A fitted model's guesses for materials that may not exist:

ML-r2SCAN run on NbScSb (space group I4/mmm) finished: plasma frequency = 3.28 eV
ML-r2SCAN run on CrPd5Ag4 (space group Fm-3m) finished: plasma frequency = 4.23 eV